{"compound": "NaSm3GeS7(11-20)", "space_group": "#173", "method": "ML-r2SCAN", "remark": "4f levels left out", "valence band maximum below the vacuum level [eV]": 4.5}
{"compound": "Lu2MgHfO6(001)", "space_group": "#14", "method": "ML-r2SCAN", "valence band maximum below the vacuum level [eV]": 5.6}
{"compound": "Sc2Ga3H5O10(11-20)", "space_group": "#160", "method": "ML-r2SCAN", "valence band maximum below the vacuum level [eV]": 6.2}
{"compound": "Lu2Sc4WN8", "space_group": "Imm2", "system": "(011) surface", "method": "ML-r2SCAN+rVV10", "valence band maximum below the vacuum level [eV]": 4.3}
{"compound": "ordered Tl3Te1.5S0.5(001)", "space_group": "#12", "method": "ML-r2SCAN", "valence band maximum below the vacuum level [eV]": 4.2}
{"compound": "RbTlGeS3(20-1)", "space_group": "#12", "method": "ML-r2SCAN", "valence band maximum below the vacuum level [eV]": 4.8}
{"compound": "NbBO4(101)", "space_group": "#88", "method": "ML-r2SCAN", "valence band maximum below the vacuum level [eV]": 7.6}
{"compound": "Na2HfMg2PF7", "space_group": "C2/c", "system": "(20-1) surface", "method": "ML-r2SCAN", "valence band maximum below the vacuum level [eV]": 4.2}